This document contains no calculations or measurements, only machine-learned estimates of what each named method would give. Some random noise has been added.

With the ML-predicted r2SCAN meta-GGA functional, the best-site segregation energy for a substitutional N atom at the SiGe3(001) face beneath a layer of a-Hf0.7Ga0.3O1.85 (remark: an idealized interface; a learned potential made the glass) works out to -1.6 eV.
For one W atom in an interstitial position at the boundary between Si(100) and a film of Sn (white tin) (remark: an idealized interface), the ML-predicted r2SCAN meta-GGA interface segregation energy (lowest-energy interface site minus semiconductor bulk site) is -0.85 eV.
In ML-predicted HSE06 hybrid DFT, the binding energy Eb for neutral pair from neutral constituents (positive if bound) associated with the (V(B)–Sb(B)) defect complex in zinc-blende BAs is 2.6 eV.
The ML-predicted r2SCAN meta-GGA prediction for the work of separation of the Pd(111)/MoO2(-101) stack with 9.9 Mg atoms per square nanometre between the layers (remark: not checked against measurements) is 1.3 J/m^2.
ML-predicted HSE06 hybrid DFT binding energy E<sub>b</sub> (energy released on pairing) for neutral pair from neutral constituents for the (V<sub>Hf</sub> + Mg<sub>Si</sub>) complex in hafnon (HfSiO<sub>4</sub>): about 3.97 eV.
The ML-predicted HSE06 hybrid DFT prediction for the interstitial detachment energy (cost of moving the added interstitial far from the cluster, all species neutral) of F at an interstitial site added to a vacant site bordered by one Te in substitutional positions in Si (silicon) is 2.7 eV.
For a system consisting of the B_{Ge}–C_{Ge} complex in α-germanium, the ML-predicted HSE06 hybrid DFT association energy (energy cost of separating the pair) for neutral pair from neutral constituents is about -0.5 eV.
The ML-predicted r2SCAN meta-GGA value of the best-site segregation energy (interface minus semiconductor interior) for the Fe_i defect at the plane of contact between LaSn3 and SiGe(110) (remark: an idealized interface) is about -1.6 eV.
The ML-predicted r²SCAN+rVV10 functional places the relaxed work of adhesion for the interface between Sr(001) and SnO(001) containing 10.4 Cl atoms per square nanometre (remark: this method failed a lab check: a work of adhesion's change between two substrates) at about 0.51 J/m^2.
Next is a pair made of a silicon vacancy and manganese substituting for silicon in zinc blende SiGe (F-43m, no. 216, ordered alloy), where ML-predicted HSE06 hybrid DFT puts the binding energy Eb (positive means attraction) for neutral defects at 1.0 eV.
Using ML-predicted HSE06 hybrid DFT, we find that the E$_{bind}$ (neutral pair from neutral constituents, energy cost of separating the pair) for the nitrogen-manganese pair ($\mathrm{N_{O}}$–$\mathrm{Mn_{i}}$) in anatase (TiO$_2$) is 2.95 eV.
